Approximate values from a learned model for possibly hypothetical materials (not calculations).

Within ML-r2SCAN meta-GGA, HfFeC<sub>2</sub> in Pnma, #62 is found to have a single-crystal elastic constant C66 of 163.2 GPa. Within ML-r2SCAN meta-GGA, Y3ZnN in Cmmm is found to have a single-crystal elastic constant C66 of 52.9 GPa. Within ML-r2SCAN meta-GGA, La<sub>2</sub>Fe<sub>4</sub>AuAs in Amm2, #38 is found to have a single-crystal elastic constant C66 of 48.4 GPa. Ho$_{3}$NiLa$_{2}$Sb$_{4}$ in P-4m2, no. 115 was studied in ML-r2SCAN meta-GGA, where its single-crystal elastic constant C66 equals 49.6 GPa. Within ML-r2SCAN meta-GGA, Zr<sub>2</sub>NbCo<sub>2</sub> in Immm, #71 is found to have a single-crystal elastic constant C66 of 49.1 GPa. CuCrO4 in P21/c was studied in ML-r2SCAN+U, where its single-crystal elastic constant C66 equals 33.2 GPa. Nb<sub>9</sub>O<sub>21</sub>(PO<sub>4</sub>) in C2, #5 was studied in ML-r2SCAN meta-GGA, where its single-crystal elastic constant C66 equals 68.6 GPa. Within ML-r2SCAN meta-GGA, BeMnMo<sub>2</sub>N<sub>4</sub> in P2/c, #13 is found to have a single-crystal elastic constant C66 of 148.2 GPa. Within ML-r2SCAN meta-GGA, Nb<sub>2</sub>MnMo<sub>8</sub> in P1, #1 is found to have a single-crystal elastic constant C66 of 87.2 GPa. Within ML-r2SCAN+rVV10, Mg<sub>4</sub>Ga<sub>15</sub>Cu<sub>5</sub> in I422, #97 is found to have a single-crystal elastic constant C66 of 25.8 GPa. Within ML-r2SCAN meta-GGA, Ba<sub>2</sub>ZnZrS<sub>5</sub> in Cmc2<sub>1</sub>, #36 is found to have a single-crystal elastic constant C66 of 33.1 GPa. Within ML-r2SCAN+rVV10, Eu<sub>3</sub>Al<sub>2</sub>P<sub>4</sub> in C2/c, #15 is found to have a single-crystal elastic constant C66 of 36.8 GPa.